Surrogate-model predictions for real and hypothetical materials:

We ran ML-r2SCAN on crystalline NbN on top of HfSiO4 (remark: a learned potential made the glass; this method failed a lab check) and found that its effective work function is 3.9 eV.

We ran ML-r2SCAN on AuCo on top of HfSiO4 (remark: a learned potential made the glass; this method failed a lab check) and found that its effective work function is 4.9 eV.

We ran ML-r2SCAN on Y3Al on amorphous SiO2 (remark: a learned potential made the glass; this method failed a lab check) and found that its effective work function is 3.2 eV.

When Bi3Ga on top of Al2O3 is calculated with ML-r2SCAN (remark: a learned potential made the glass; this method failed a lab check), the effective work function is 4.3 eV.

When SbMg on amorphous HfO2 is calculated with ML-r2SCAN (remark: a learned potential made the glass; this method failed a lab check), the effective work function is 3.5 eV.

When SbCa on top of HfSiO4 is calculated with ML-r2SCAN (remark: a learned potential made the glass; this method failed a lab check), the effective work function is 3.8 eV.

We ran ML-r2SCAN on NbTa on top of HfO2 (remark: a learned potential made the glass; this method failed a lab check) and found that its effective work function is 3.7 eV.

When GaSi on amorphous ZrO2 with 2 O/nm² between them is calculated with ML-r2SCAN (remark: a learned potential made the glass; this method failed a lab check), the effective work function is 3.9 eV.

When Os3Ru on top of HfSiO4 is calculated with ML-r2SCAN (remark: a learned potential made the glass; this method failed a lab check), the effective work function is 4.7 eV.

When Be3Ni on amorphous Al2O3 is calculated with ML-r2SCAN (remark: a learned potential made the glass; this method failed a lab check), the effective work function is 3.7 eV.

When BeSi3 on top of Al2O3 is calculated with ML-r2SCAN (remark: a learned potential made the glass; this method failed a lab check), the effective work function is 3.8 eV.

We ran ML-r2SCAN on crystalline CoRe on top of HfO2 (remark: a learned potential made the glass; this method failed a lab check) and found that its effective work function is 4.5 eV.

We ran ML-r2SCAN on largely disordered Tl3Ni on top of HfO2 (remark: a learned potential made the glass; this method failed a lab check) and found that its effective work function is 3.9 eV.

We ran ML-r2SCAN on WZn on top of HfSiO4 (remark: a learned potential made the glass; this method failed a lab check) and found that its effective work function is 4.1 eV.

We ran ML-r2SCAN on W3Nb on top of HfSiO4, interfacial oxygen 2 nm⁻² (remark: a learned potential made the glass; this method failed a lab check) and found that its effective work function is 4.3 eV.

We ran ML-r2SCAN on crystalline Mo3Ta on top of HfSiO4 (remark: a learned potential made the glass; this method failed a lab check) and found that its effective work function is 4.2 eV.

When Ir3Mo on top of SiO2 is calculated with ML-r2SCAN (remark: a learned potential made the glass; this method failed a lab check), the effective work function is 4.7 eV.

When largely disordered SbHf on amorphous Al2O3 with 7 O/nm² between them is calculated with ML-r2SCAN (remark: a learned potential made the glass; this method failed a lab check), the effective work function is 4.2 eV.

When Mg3Zr on top of HfO2 is calculated with ML-r2SCAN (remark: a learned potential made the glass; this method failed a lab check), the effective work function is 3.3 eV.

When NiPt on top of ZrO2, interfacial oxygen 2 nm⁻² is calculated with ML-r2SCAN (remark: a learned potential made the glass; this method failed a lab check), the effective work function is 5.1 eV.

We ran ML-r2SCAN on crystalline Nb3YN4 on top of HfSiO4 (remark: a learned potential made the glass; this method failed a lab check) and found that its effective work function is 3.9 eV.

When Ir3Os on top of Al2O3 is calculated with ML-r2SCAN (remark: a learned potential made the glass; this method failed a lab check), the effective work function is 4.9 eV.

We ran ML-r2SCAN on Nb3Ru on top of ZrO2 (remark: a learned potential made the glass; this method failed a lab check) and found that its effective work function is 3.9 eV.

We ran ML-r2SCAN on crystalline BiZrN2 on amorphous HfO2 (remark: a learned potential made the glass; this method failed a lab check) and found that its effective work function is 4.0 eV.